{"formula": "K16ZnO2(CN2)7", "sg": "C2/m", "xc": "ML-r2SCAN+rVV10", "CBM effective mass [mₑ]": 0.8}
{"formula": "neodymium copper oxide NdCuO3", "sg": "Pnma", "case": "(111) surface plane", "xc": "ML-RPBE", "CH3 adsorption energy (RPBE) [eV]": -0.4}
{"formula": "Au-Pd compound Au2Pd", "sg": "Immm", "xc": "ML-DFT (r2SCAN)", "ω_p [eV]": 6.8}
{"formula": "Sc3Pt2Co4Pd6Hf5", "sg": "I-4m2", "xc": "ML-DFT (r2SCAN)", "bulk modulus B_0 [GPa]": 160}
{"formula": "a-Ta47C21N13H19 (ρ = 2.253 g/cm³)", "xc": "ML-DFT (r2SCAN)", "remark": "a learned potential made the glass", "DC dielectric constant": 16}
{"formula": "Ag3TaSe4", "sg": "P-43m", "xc": "ML-hybrid DFT (HSE06)", "E_form [eV per atom]": -0.5}
{"formula": "La2Ni3 deposited on InGaAs2(001)", "xc": "ML-r2SCAN with HSE06 band edges", "remark": "this method failed a lab check", "n-type barrier height [eV]": -0.4}
{"formula": "Ba2SeS", "sg": "R-3m", "case": "N substituting for S", "xc": "ML-r2SCAN+rVV10 with HSE06 band edges", "remark": "further charges may be stable", "ε(0/−1) − E_v [eV]": 1.9}
{"formula": "2L-Cu2As4S3Se2", "xc": "ML-r2SCAN+rVV10", "remark": "this method failed a lab check", "reversible work of separation per unit interface area [J/m2]": 0.35}
{"formula": "Sr5Ca5S8O2", "sg": "Pm-3m", "xc": "ML-G0W0 with spin-orbit coupling", "predicted band gap E_g [eV]": 4.3}
{"formula": "V4SiSe4S4", "sg": "P21/c", "xc": "ML-DFT (r2SCAN)", "hole effective mass m_h* [mₑ]": 5}
{"formula": "ScBC(001)", "sg": "Cmcm", "xc": "ML-DFT (r2SCAN)", "specific surface energy [J/m2]": 1.9}
{"formula": "TlVGe2O7", "sg": "P63/mmc", "xc": "ML-PBEsol+U", "static dielectric constant": 19}
{"formula": "a-Si7Sb9Se84", "xc": "ML-r2SCAN+rVV10", "remark": "a learned potential made the glass", "Young's modulus [GPa]": 13}
{"formula": "copper gallium sulfide CuGa2S4", "sg": "P-42m", "xc": "ML-DFT (r2SCAN)", "E_form [eV per atom]": -0.6}
{"formula": "InxGa1−xP (x = 0.3125)–AlxGa1−xAs (x = 0.125) heterointerface, strained to GaAs (001)", "xc": "ML-HSE06 with spin–orbit coupling", "remark": "this method failed a lab check", "conduction-band edge of Al0.125Ga0.875As above that of In0.3125Ga0.6875P [eV]": -0.2}
{"formula": "a-Sn34Ga17Ge43Te6", "xc": "ML-r2SCAN+rVV10", "remark": "a learned potential made the glass", "energy of formation from the elements [eV per atom]": 0.1}
{"formula": "SrSnxTi1−xO3 (x = 0.25)–potassium tantalate heterointerface, strained to KTaO3 (001)", "xc": "an ML model of a dielectric-dependent hybrid with spin–orbit coupling", "remark": "this method failed a lab check", "conduction-band edge of KTaO3 above that of SrSn0.25Ti0.75O3 [eV]": -0.1}
{"formula": "RbAlSiO4", "sg": "Pna21", "xc": "ML-DFT (r2SCAN)", "ε_inf": 2.4}
{"formula": "In2WN2", "sg": "P-3m1", "case": "neutral N vacancy, N-rich", "xc": "ML-DFT (r2SCAN)", "ΔE_f [eV]": 1.6}
{"formula": "Ba4SeS3", "sg": "P2/m", "xc": "ML-r2SCAN+rVV10", "CBM effective mass [mₑ]": 0.5}
{"formula": "InxAl1−xAs (x = 0.6875)–Al0.4375Ga0.5625P0.5625Sb0.4375 heterointerface, strained to GaAs (001)", "xc": "ML-HSE06 with spin–orbit coupling", "remark": "this method failed a lab check", "conduction-band edge of Al0.4375Ga0.5625P0.5625Sb0.4375 above that of In0.6875Al0.3125As [eV]": 0.4}
{"formula": "a-Ga18Ge45Si6Te31", "xc": "ML-r2SCAN+rVV10", "remark": "a learned potential made the glass", "Young's modulus [GPa]": 51}
{"formula": "aluminum nitride–In0.375Al0.5625Ga0.0625N heterointerface, strained to Mg0.125Zn0.875O (0001)", "xc": "ML-HSE06 with spin–orbit coupling", "remark": "this method failed a lab check", "conduction-band edge of In0.375Al0.5625Ga0.0625N above that of AlN [eV]": -1.6}